Surrogate-model predictions

According to ML-r²SCAN+rVV10, Imm2 Cu2SnTe3(101) on Cmc21 K2Se3(110) (remark: this method failed a lab check: work of separation) has an ideal work of separation (W_sep) of 0.45 J/m2.
At the ML-r²SCAN+rVV10 level, a Fm3̄m silver(111)/Pnna bismuth niobate (100) junction (remark: this method failed a lab check: work of separation) shows an ideal work of separation (W_sep) of 0.81 J/m2.
According to ML-r²SCAN+rVV10, a P3̄1m ditantalum nitride (101̄0)/P4₂/n Nb₃Si(100) junction has an ideal work of separation (W_sep) of 5.13 J/m2.
At the ML-r²SCAN+rVV10 level, Y(0001) on ZrO2(110) (polar orthorhombic hafnia structure) (remark: this method failed a lab check: a work of adhesion's change between two substrates) shows a separation work of 2.36 J/m2.